Estimates, from a fitted model

Columns: ML-estimated transverse acoustic velocity [km/s]; ML-estimated microhardness [GPa]
K<sub>8</sub>Be<sub>16.3</sub>Ag<sub>1.7</sub>Sb<sub>28</sub> | 2.17 2.8
CeGdS3 | 2.53 3.0
Al<sub>5</sub>Bi<sub>3</sub>O<sub>12</sub> | 3.35 9
Sc0.95Er0.05 (P63/mmc) | 3.00 0.80
B<sub>2</sub>Li | 6.3 13
B<sub>2</sub>O<sub>10</sub>SSr<sub>4</sub> | 2.91 4.8